These calculated values have been blurred a little, so none is exact

1. diamond cubic Si in Fd-3m, complex of Bi replacing a Si atom and Pt substituting for Si: approximate HSE06 binding energy of the neutral pair 0.58 eV
2. SiGe, ordered as zinc blende (the real alloy is random), Ge monovacancy next to Sn substituting for Ge: approximate HSE06 (remark: Sn_Ge–v_Ge(-1) can rearrange into a lower defect; Sn_Ge(0) can rearrange into a lower defect; v_Ge(-1) can rearrange into a lower defect) binding energy (positive if they attract) (Sn_Ge(0) + v_Ge(-1) → Sn_Ge–v_Ge(-1)) 0.09 eV
3. baddeleyite-type HfO2, O vacancy and the Al_Hf substitutional defect side by side: approximate HSE06 stabilization energy of the pair in Al_Hf(-1) + v_O(0) → Al_Hf–v_O(-1) 0.33 eV
4. hexagonal La2O3, Sr_La-Zr_La pair: approximate HSE06 (remark: the host may rearrange around Sr_La–Zr_La(-1); a level of Zr_La(0) may be missing) fixed-charge binding energy (q = -1) 0.2 eV
5. bulk 2H-WSe2, vacant Se site paired with interstitial H: approximate HSE06 binding energy with pair and constituents neutral 1.57 eV
6. InGaZnO4 in P2/m, Mg-on-Zn substitution with F at a site normally held by O as its nearest neighbour, an ordered alloy: approximate HSE06 binding energy for F_O(+1) + Mg_Zn(0) → F_O–Mg_Zn(+1) 0.51 eV
7. 2H-MoS2, P occupying one S site and a vacancy on the S sublattice side by side: approximate HSE06 energy gain upon P_S(-1) + v_S(0) → P_S–v_S(-1) 0.62 eV
8. β-Ga2O3, vacancy on the gallium site paired with an extra, interstitial hydrogen atom: approximate HSE06 (remark: the host may rearrange around v_Ga–H_i(+1); v_Ga–H_i can rearrange into a lower defect; v_Ga can rearrange into a lower defect) binding energy for v_Ga(0) + H_i(+1) → v_Ga–H_i(+1) 1.75 eV
9. wurtzite GaN, nearest-neighbour pair of substitutional C on the N site and a single Mn atom replacing Ga: approximate HSE06 complex binding energy for total charge -2 -1 eV
10. C in Fd-3m, P on C's site next to Si on C's site: approximate HSE06 (remark: the host may rearrange around P_C–Si_C(-3)) defect-pair binding energy for P_C(0) + Si_C(0) + 3 e⁻ → P_C–Si_C(-3) -0.72 eV
11. wurtzite AlN, nearest-neighbor pair of hafnium on the aluminum site and gallium substituting for aluminum: approximate HSE06 energy gain upon Ga_Al(0) + Hf_Al(-1) → Ga_Al–Hf_Al(-1) 0.26 eV
12. α-Al2O3, nearest-neighbor pair of magnesium in place of one aluminum atom and fluorine in place of one oxygen atom: approximate HSE06 binding energy for all-neutral constituents 8.16 eV
13. romarchite (SnO), In occupying one Sn site paired with the Sn vacancy at nearest-neighbour distance: approximate HSE06 binding energy for E_F pinned at the valence band's top 0.08 eV
14. HfZrO4 in Pc, single N atom replacing O next to substitutional Sr on the Hf site, an ordered alloy: approximate HSE06 (remark: the host may rearrange around N_O–Sr_Hf(+6); N_O–Sr_Hf(+6) may not be converged; the host may rearrange around N_O(+5); N_O(+5) may not be converged; the host may rearrange around Sr_Hf(+1)) binding energy for N_O(+5) + Sr_Hf(+1) → N_O–Sr_Hf(+6) 0.1 eV
15. zinc-blende GaAs in F-43m, C_As-Li_i complex: approximate HSE06 neutral-state association energy 1.66 eV
16. bixbyite In2O3, complex of substitutional molybdenum on the indium sublattice and the indium vacancy: approximate HSE06 binding energy for all-neutral constituents 4.23 eV
17. bixbyite Y2O3, substitutional Ge on the Y site as a nearest neighbour of substitutional Ge on the Y site: approximate HSE06 binding energy, neutral complex from neutral partners 1.79 eV
18. 4H-SiC, interstitial F beside Be at a Si site: approximate HSE06 (remark: the host may rearrange around Be_Si–F_i(+1); Be_Si–F_i can rearrange into a lower defect) complex binding energy with E_F at the valence band's top 2.75 eV
19. h-BN in P63/mmc, one Al atom in place of a host B atom as a nearest neighbour of a vacant N site: approximate HSE06 energy gain upon Al_B(0) + v_N(+1) → Al_B–v_N(+1) 2.54 eV
20. α-quartz SiO2 in P3221, nearest-neighbor pair of the oxygen vacancy and a hafnium atom occupying a silicon site: approximate HSE06 binding energy, neutral complex from neutral partners 0.18 eV
21. zinc-blende InP, 1NN complex of the Si_In substitutional defect with the H_i defect: approximate HSE06 complex binding energy, Si_In(+1) + H_i(-1) → Si_In–H_i(0) 1.31 eV
22. hexagonal GeO2, F on O's site next to N on O's site: approximate HSE06 (remark: F_O–N_O(0) has rearranged away from the named sites) binding energy (positive if they attract) (Fermi level at mid-gap) 1.77 eV
23. wurtzite ZnO, 1NN complex of Ga at a site normally held by Zn with the V_Zn defect: approximate HSE06 binding energy (positive if they attract) (between neutral defects) 2.66 eV
24. diamond-cubic Ge in Fd-3m, N on Ge's site next to S on Ge's site: approximate HSE06 binding energy evaluated at the valence band's top 1.82 eV
25. zircon-type HfSiO4, La on Hf's site next to Si on Hf's site: approximate HSE06 (remark: the host may rearrange around Si_Hf(+2)) fixed-charge binding energy (q = +2) 0.47 eV
26. cuprite Cu2O, nearest-neighbor pair of an extra, interstitial H atom and substitutional Na on the Cu sublattice: approximate HSE06 charge-conserving binding energy for Na_Cu(0) + H_i(+1) → Na_Cu–H_i(+1) 0.49 eV
27. β-Si3N4 in P63/m, Si_N-V_N pair: approximate HSE06 binding energy in the neutral charge state 2.85 eV
28. monoclinic ZrO2, Y_Zr-Y_Zr pair: approximate HSE06 (remark: the host may rearrange around Y_Zr–Y_Zr(+2); the host may rearrange around Y_Zr(+1)) binding energy evaluated at the host's own trapped hole's level 1.59 eV
29. sinoite (Si2N2O), nearest-neighbor pair of an extra, interstitial H atom and O at a N site: approximate HSE06 (remark: the host may rearrange around O_N–H_i(-2); some electrons of O_N(-3) may be the host's own) binding energy at E_F = the conduction band's bottom -0.71 eV
30. zinc-blende AlAs, vacancy on the As sublattice paired with O occupying one As site at nearest-neighbour distance: approximate HSE06 (remark: the host may rearrange around O_As–v_As(+2); O_As–v_As can rearrange into a lower defect) binding energy (positive if they attract) (O_As(+1) + v_As(+1) → O_As–v_As(+2)) 0.46 eV
31. wurtzite BeO in P63mc, vacant oxygen site beside an oxygen vacancy: approximate HSE06 charge-conserving binding energy for v_O(0) + v_O(0) → v_O–v_O(0) 0.83 eV
32. CuAu-I ordered InGaAs2 in P-4m2, Si on In's site next to a vacancy of Ga, an ordered alloy: approximate HSE06 (remark: Si_In–v_Ga(0) may not be converged; Si_In–v_Ga can rearrange into a lower defect; v_Ga can rearrange into a lower defect) reaction energy gain for Si_In(+1) + v_Ga(-1) → Si_In–v_Ga(0) 0.25 eV